Estimates, from a fitted model

# ML-estimated formation enthalpy per atom [eV/atom]; ML-estimated volume per atom [Å³ per atom]
Cs₂RbPuCl₆ = -2.4 36.9
CuUS₄ = -1.0 20.9
Sb3U5 = -0.52 26.8
UOH₄ = -1.0 9.55
PrPa₃O₉ = -3.9 13.76
Np₄NiSO₁₄ = -2.6 14.31
U₂SiS₁₀H₄ = -0.9 21.3
PuS2 = -1.9 20.7
Pa0.15Nb0.85Br4 = -1.1 30.4
UO₁.₈S₀.₂ = -3.5 14.08
protactinium(IV) fluoride = -4.0 14.21
UGe2O6 = -2.6 12.44
AcZrH4 = -0.63 12.55
Ba3LaU3CrO15 = -3.4 15.33
Ca₃PuB₂O₈ = -3.3 12.62
UO₄ = -2.6 16.34